ZrC on Ga2AsP(001) | ML-r2SCAN meta-GGA | energy per unit interface area: 0.26 J m-2